Estimated by a model fitted to DFT

* beta-Ga2O3 in C2/m, 1NN complex of a single Mo atom replacing Ga with Ti occupying one Ga site: ML-predicted HSE06 Fermi-level-dependent binding energy at mid-gap -0.32 eV
* wurtzite AlN, Ta on the Al site next to an extra, interstitial Co atom: ML-estimated HSE06 binding energy (positive if they attract) (Ta_Al(+2) + Co_i(+2) → Ta_Al–Co_i(+4)) -1.8 eV
* bixbyite In2O3, nearest-neighbor pair of N replacing an O atom and B replacing an In atom: surrogate HSE06 binding energy of the pair in charge state +1 1.27 eV
* diamond, complex of the C monovacancy and In at a site normally held by C at nearest-neighbour separation: estimated HSE06 (remark: shallow levels aren't counted) ε(-1/-2) referenced to the valence band edge 3.57 eV
* baddeleyite-type HfO2, single Cu interstitial paired with a single C atom replacing Hf at nearest-neighbour distance: ML-HSE06 fixed-charge binding energy for C_Hf(0) + Cu_i(+2) → C_Hf–Cu_i(+2) 1.66 eV
* wurtzite GaN in P63mc, Mg at a Ga site next to a vacant N site: surrogate HSE06 (remark: shallow levels aren't counted) +2/0 ionization level above the VBM 0.77 eV
* 3C-SiC, first-neighbour pair formed by the P-on-Si substitution and one I atom in place of a host Si atom: surrogate HSE06 (remark: shallow levels aren't counted) +1/0 thermodynamic level (from VBM) 2 eV
* silicon, single Al atom replacing Si immediately neighbouring the Si monovacancy: ML-estimated HSE06 binding energy (positive if they attract) (Al_Si(-1) + v_Si(-1) → Al_Si–v_Si(-2)) 0.83 eV
* cuprite Cu2O, Ga on Cu's site next to a vacancy of O: ML-HSE06 binding energy (positive if they attract) (Ga_Cu(+1) + v_O(0) → Ga_Cu–v_O(+1)) 0.13 eV
* α-quartz SiO2, Sc at a Si site beside P at an O site: ML-HSE06 (remark: shallow levels aren't counted) +1/0 thermodynamic level (from VBM) 2.77 eV
* θ-Al2O3 in C2/m, C on Al's site next to Na on Al's site: ML-estimated HSE06 (remark: shallow levels aren't counted) thermodynamic -1/-3 level above the valence band 5.69 eV
* anatase TiO2 in I41/amd, zirconium at a titanium site beside a Ga_O substitution: estimated HSE06 (remark: shallow levels aren't counted) transition level above valence band (0/-1) 3.01 eV
* beta-Si3N4, Sn_Si-Fe_i complex: surrogate HSE06 binding energy (positive if they attract) (Sn_Si(-2) + Fe_i(0) → Sn_Si–Fe_i(-2)) 0.67 eV
* monoclinic ZrO2, calcium replacing a zirconium atom paired with a S_O substitution: ML-estimated HSE06 (remark: shallow levels aren't counted) transition level below conduction band (+4/+2) 3.77 eV
* cubic GaSb, Ti substituting for Ga beside substitutional Hf on the Ga sublattice: estimated HSE06 (remark: shallow levels aren't counted) (+2/0) level measured from the valence band maximum 0.69 eV
* InGaZnO4 in P2/m, single Mg atom replacing Zn paired with P on the Ga sublattice at nearest-neighbour distance, an ordered alloy: surrogate HSE06 (remark: shallow levels aren't counted) energy of the +2/0 transition above the valence band top 2.89 eV
* Hf0.5Zr0.5O2 in hafnia's polar orthorhombic form, with Hf and Zr in alternate (001) planes, Si at a site normally held by Zr and Re on the Zr sublattice on neighbouring sites: estimated HSE06 (remark: shallow levels aren't counted) ε(-1/-2) − E_V 4.82 eV
* GeO2, 0 state of interstitial B atoms, α-quartz: ML-HSE06 long-range migration barrier 1.6 eV
* In0.5Ga0.5As, with In and Ga in alternate (001) planes (the real alloy is mostly random), F substituting As and migrating via a As vacancy in the +3 charge state: ML-estimated r2SCAN migration barrier 2.17 eV
* zinc-blende InP, F_i-H_i pair: ML-HSE06 binding energy in the neutral charge state 2.02 eV
* cubic BN, Si-on-B substitution with the Ag_B substitutional defect as its nearest neighbour: estimated HSE06 neutral-state association energy 5.24 eV
* germanium, single Sb atom replacing Ge in the first coordination shell of one Ga atom in place of a host Ge atom: ML-HSE06 binding energy at E_F = mid-gap 0.44 eV
* wurtzite ZnO, Ga at a site normally held by Zn immediately neighbouring a single P atom replacing O: ML-estimated HSE06 binding energy when E_F lies at the conduction band's bottom 0.87 eV
* cubic Sc2O3 in Ia-3, Sr substituting for Sc as a nearest neighbour of interstitial Sc: ML-estimated HSE06 (remark: shallow levels aren't counted) energy of the +2/+1 transition above the valence band top 4.49 eV
* rhombohedral LaAlO3, Ga substituting for Al directly beside the Sn-on-La substitution: surrogate HSE06 (remark: shallow levels aren't counted) thermodynamic charge transition level (+1/-1) from the valence band 3.86 eV
* SiGe, ordered as zinc blende (the real alloy is random), complex of a single Al atom replacing Ge and the Ge monovacancy at nearest-neighbour separation: surrogate HSE06 pair binding energy for a Fermi level at the conduction band's bottom -0.16 eV
* ceria (CeO2) in Fm-3m, N at an interstitial site and one Al atom in place of a host Ce atom on neighbouring sites: surrogate HSE06 (remark: shallow levels aren't counted) distance of the +2/+1 level below the conduction band 1.86 eV